Estimates only: a machine-learned model predicted what each named method would give, and no value below is a calculation or measurement. Some random noise has been added.

The relaxed work of separation for TiN(001) in contact with Al-ended V2AlC(0001) (211 MAX structure) across an interface containing 10.4 Cl atoms per square nanometre (remark: not checked against measurements), according to ML-r2SCAN, is 0.4 J/m2.
For the Sb(0001)/MnP-type NiSi(111) interface with 7.0 atoms/nm² of O (remark: this method has passed no lab check, and failed one on pairs that react), the work of separation (relaxed, with the impurity staying on whichever surface gives the lower energy) expected from ML-r2SCAN+rVV10 is 0.6 J/m².
For a system consisting of the interface between W(110) and baddeleyite-type HfO2(001) containing 6.3e14 Al atoms per square centimetre (remark: not checked against measurements), the ML-r2SCAN relaxed film-substrate work of separation is about 1.37 J/m2.
Q: What is the ML-r2SCAN+rVV10 interfacial work of separation (both surfaces relaxed, impurity retained by the one that binds it more strongly) for K(110) bonded to B-ended CuAl2-type Ta2B(001) with H at a coverage of 2.00 ML in between (remark: this method has passed no lab check, and failed one on pairs that react)? A: 1.1 J/m2.
